- scandium zirconium nitride (ScZr5N6) in C2/m, (10-1) face: an ML model of the study of adsorption in HSE06+D4 (starting from r²SCAN's structures) HSE06-D4 E_ad of H -0.3 eV